Estimates from a network trained on simulations:

When the Ag2SeO4(111)/Ge(100) heterojunction, coincidence cell 2 is calculated with ML-r2SCAN+rVV10 with HSE06 band edges, the Ev(Ag2SeO4) - Ev(Ge) is -1.98 eV. When the iron molybdenum fluoride FeMoF6 (space group No. 44) is calculated with ML-HSE06, the predicted band gap is 1.45 eV. We ran ML-r2SCAN on the β-Ga2O3(-201)–Pt2Si interface and found that its interface energy is 0.30 J/m². We ran an ML model of a learned potential on amorphous Mn60Si31La9 oxide and found that its ρ is 3.53 g/cm³.